Approximate values from a learned model for real and hypothetical materials (not calculations)

Q: What does ML-r2SCAN with HSE06 band edges give for Cs on Ba's site in Ba5Ga6O14 [P21/c] (in the growth that favours it most) (remark: further charges may be stable)?
A: The midgap formation energy is 0.47 eV.

Task: estimate the ML-r2SCAN result for CSn₂(20-21) [P6₂22].
Answer: WF 4.16 eV

Task: estimate the ML-r2SCAN+rVV10 with HSE06 band edges result for Cd(0001) on ThO2(111) (fluorite structure).
Answer: Schottky barrier Φn 2.37 eV

Q: What does ML-r2SCAN+rVV10 give for RuAl (110)/Si-ended La₂SiO₅ (010) (remark: this method failed a lab check)?
A: The ideal work of separation (W_sep) is 1.05 J m⁻².